{"compound": "LiBaPO4", "space_group": "Pna21, #33", "method": "ML-DFT-HSE06", "high-frequency dielectric constant": 2.7}
{"compound": "ZnFeAl4S8", "space_group": "Cm", "method": "ML-r2SCAN+rVV10 and PBEsol+U", "high-frequency dielectric constant": 6.0}
{"compound": "LiSbUO6", "space_group": "C2/c", "method": "ML-DFT-r2SCAN", "electronic part of the relative permittivity at the r²SCAN level": 4.2}
{"compound": "Ca2ZnV2O8", "space_group": "P21/c", "method": "ML-DFT-HSE06", "high-frequency dielectric constant": 3.5}
{"compound": "Fr3Cs2Li5I10", "space_group": "I41/a, #88", "method": "ML-DFT-HSE06", "high-frequency dielectric constant": 3.1}
{"compound": "Ba6TaInSe2O8", "space_group": "P-4", "method": "ML-DFT-r2SCAN", "high-frequency dielectric constant": 4.4}
{"compound": "Cs6PbS4", "space_group": "P63mc, #186", "method": "ML-DFT-r2SCAN", "high-frequency dielectric constant": 3.8}
{"compound": "KLuSe2", "space_group": "R-3m, #166", "method": "ML-DFT-r2SCAN", "high-frequency dielectric constant": 5.0}
{"compound": "CaHgNiTi3O9", "space_group": "P3, #143", "method": "ML-DFT-HSE06", "high-frequency dielectric constant": 5.1}
{"compound": "Ag2ThMoO6", "space_group": "Cmc21, #36", "method": "ML-DFT-r2SCAN", "electronic part of the relative permittivity at the r²SCAN level": 4.4}
{"compound": "MgBeSe2", "space_group": "Cm, #8", "method": "ML-r2SCAN and r2SCAN+rVV10", "high-frequency dielectric constant": 4.9}
{"compound": "RbLi2PSe4", "space_group": "P1", "method": "ML-DFT-r2SCAN", "electronic part of the relative permittivity at the r²SCAN level": 4.3}
{"compound": "BaSnMoO6", "space_group": "P312, #149", "method": "ML-PBE0", "high-frequency dielectric constant": 3.7}
{"compound": "Y2Sn3Ge3H2S10", "space_group": "Cmc21, #36", "method": "ML-DFT-r2SCAN", "electronic part of the relative permittivity at the r²SCAN level": 7.9}
{"compound": "TlRb7As8O16", "space_group": "P1, #1", "method": "ML-DFT-r2SCAN", "electronic part of the relative permittivity at the r²SCAN level": 3.0}
{"compound": "NiGa2Se4", "space_group": "P-3m1, #164", "method": "ML-r2SCAN+rVV10 and PBEsol+U", "high-frequency dielectric constant": 9}